Na2Zr3In4Br12F6 in P21/m by ML-HSE06+D3 → predicted electronic band gap 3.1 eV
BAs3O6N2 in C2 by ML-GW (G₀W₀@r2SCAN) → predicted electronic band gap 6.1 eV
Cu6PdF12 in P-1 by ML-HSE06 hybrid DFT → predicted electronic band gap 0.8 eV
(AsO2)7Pd(AsO)(SbF6)8 in Pm by ML-HSE06+D3 → predicted electronic band gap 3.3 eV
C21H15BiO6 in R3 by ML-GW (G₀W₀@r2SCAN) → predicted electronic band gap 5.2 eV
La2ScHfO5N in R3m by ML-HSE06 hybrid DFT → predicted electronic band gap 3.9 eV
InBBrF5 in P31m by ML-HSE06 hybrid DFT → predicted electronic band gap 3.9 eV
Hf3CN2 in Cmcm by ML-HSE06 hybrid DFT → predicted electronic band gap 0.0 eV
Tl2NiCl4 in P21/m by ML-HSE06 hybrid DFT → predicted electronic band gap 3.6 eV
Li6MgBr6Cl2 in Fm-3m by ML-HSE06 hybrid DFT → predicted electronic band gap 6.2 eV
K5BrCl4 in C2/m by ML-HSE06 hybrid DFT → predicted electronic band gap 6.1 eV
ZnBe3O4 in I-42m by ML-GW (G₀W₀@r2SCAN) → predicted electronic band gap 7.5 eV
(C3AsN3F8)3(C3AsN3ClF7) in P1 by ML-HSE06+D3 → predicted electronic band gap 5.4 eV
Gd3Sc2In4Se6S4 in P-1 by ML-HSE06+D3 → predicted electronic band gap 0.8 eV
Na4Ba4ZrTiO10 in P4 by ML-G0W0 with spin-orbit coupling → predicted electronic band gap 5.1 eV
La5CrO4(BO3)2 in Pmc21 by ML-HSE06 hybrid DFT → predicted electronic band gap 2.1 eV
ZnF3 in Pmn21 by ML-HSE06+D3 → predicted electronic band gap 1.8 eV
MgScAlHfO6 in R3 by ML-HSE06 hybrid DFT → predicted electronic band gap 6.7 eV
B10H8F2N2S2Si in P-1 by ML-HSE06 hybrid DFT → predicted electronic band gap 4.0 eV
SiTi7O16 in C2/c by ML-HSE06 hybrid DFT → predicted electronic band gap 3.8 eV
GdSBr in C2/m by ML-HSE06 hybrid DFT → predicted electronic band gap 3.7 eV
Y5O4(SeO3)2Cl3 in C2/m by ML-HSE06 hybrid DFT → predicted electronic band gap 5.5 eV
Ta3Tl10Cd3Sb4S8 in Pm by ML-HSE06 hybrid DFT → predicted electronic band gap 0.0 eV
Ac2WN4 in C2/m by ML-HSE06 hybrid DFT → predicted electronic band gap 2.8 eV
LiBaSrReO6 in P21 by ML-HSE06 hybrid DFT → predicted electronic band gap 3.7 eV
SrGeAs in P212121 by ML-DD-RSH-CAM with spin-orbit coupling → predicted electronic band gap 0.7 eV
PtSc6Cl10 in P-1 by ML-HSE06 hybrid DFT → predicted electronic band gap 1.1 eV
C15H9I2N in P-1 by ML-GW (G₀W₀@r2SCAN) → predicted electronic band gap 4.0 eV
Y4Hf3V4Si3O24 in C2 by ML-HSE06 hybrid DFT → predicted electronic band gap 2.9 eV
Cs2AgPoCl6 in I4/mmm by ML-HSE06 hybrid DFT → predicted electronic band gap 0.2 eV
Ba3Si3As6Pb2 in P42/nmc by ML-HSE06 hybrid DFT → predicted electronic band gap 1.0 eV
Ge2N in Pnnm by ML-HSE06 hybrid DFT → predicted electronic band gap 0.0 eV